Every entry in this file is a machine-learned estimate of what the listed functional would return, not a calculated or measured result. Some random noise has been added.

We consider RuAl(110) deposited over 9.5e14 Cl atoms per square centimetre on MoC(10-10) (tungsten carbide structure) (remark: not checked against measurements), for which the ML-r2SCAN work of separation after relaxation is 0.25 J/m².
The ML-r2SCAN value of the segregation energy for a single Cl interstitial at the Si(001) face beneath a layer of LaGe (remark: an idealized interface) is about -5.26 eV.
The ML-r2SCAN value of the interface segregation energy (referenced to the dopant inside the semiconductor, negative if the best interface site attracts it) for the O interstitial at the boundary between Ge(111) and a film of Sr (remark: an idealized interface) is about -2.5 eV.
We consider Pb(001) on anti-rutile-type Ti2N(111) with B impurities at 8.3e14 cm⁻² where the two meet (remark: this method has passed no lab check, and failed one on pairs that react), for which the ML-r2SCAN+rVV10 relaxed work of separation (cost per unit area of detaching the film, with the impurity on the more favourable face) is 1.67 J/m2.
The ML-r2SCAN prediction for the relaxed separation work of the In(101)/MoN(0001) (δ-MoN structure) stack with a sheet density of 1.1e15 Cl atoms per cm² between the layers (remark: not checked against measurements) is 0.7 J/m².
ML-r2SCAN segregation energy (energy change on moving the dopant from inside the semiconductor to its most stable interface site) for interstitial Zr at the interface that Si(110) forms with Zr5Ge3 (Mn5Si3 type) (remark: an idealized interface): -2.6 eV.
In the ML-HSE06 description of a pair of adjacent defects in bulk 2H-MoS2 comprising an extra N atom between lattice sites and a single Zn interstitial, the binding energy (drop in energy from two distant neutral defects to one neutral pair) is 2.2 eV.
Within ML-r2SCAN, the segregation energy (dopant energy at the best interface site minus that inside the semiconductor) for a single N atom replacing Si at the Si(001) face beneath a layer of Na (bcc) (remark: an idealized interface) comes to -2.40 eV.
Within ML-HSE06, the binding energy (energy released when two neutral defects form a neutral pair) for the Pt interstitial in the first coordination shell of Ta occupying one Si site in Si (Fd-3m) comes to 2.89 eV.
The ML-r2SCAN prediction for the interfacial work of separation of CoAl(110) in contact with Ta-ended TaN(10-11) (tungsten carbide structure) across an interface containing an amount of C equivalent to 2/3 ML (remark: not checked against measurements) is 3.1 J/m2.
ML-r2SCAN+rVV10 puts the relaxed film-substrate work of separation for the Sn(100)/Al2O3(100) (β-gallia structure) boundary decorated with 4.1e14 F atoms per square centimetre (remark: this method failed a lab check: a work of adhesion's change between two substrates) at 0.33 J/m2.
At the ML-HSE06 level, the pair stabilization energy (energy saved by combining two neutral defects into a neutral complex) for the nearest-neighbour pair of Pd substituting for Ca and the N interstitial in CaF2 (Fm-3m) is 7.11 eV.
Here the relaxed adhesion energy (work per area to split the interface, minimized over which surface keeps the impurity) for TiAl(101) on BeAl2O4(101) (olivine structure) with F at 0.56 monolayer coverage where the two meet (remark: this method failed a lab check: a work of adhesion's change between two substrates) is given by ML-r2SCAN+rVV10 as 1.3 J/m².
If ML-r2SCAN+rVV10 is used for Cr(110)/FeB-type TiB(210) with 5.1e14 Cl atoms per square centimetre between film and substrate (remark: this method has passed no lab check, and failed one on pairs that react), the resulting relaxed separation work (lower of the values for leaving the impurity on the film or on the substrate) is 1.08 J/m².
We report the ML-HSE06 neutral-pair binding energy for the nearest-neighbour configuration of Zr at an interstitial site and substitutional Y on the Ge site in germanium as about 2.02 eV.
Entry for Os(0001) on fluorite-type CaF2(111) with H impurities at 4.5e14 cm⁻² where the two meet (remark: this method failed a lab check: a work of adhesion's change between two substrates): ML-r2SCAN+rVV10 relaxed separation work (lower of the values for leaving the impurity on the film or on the substrate) = 0.5 J/m².
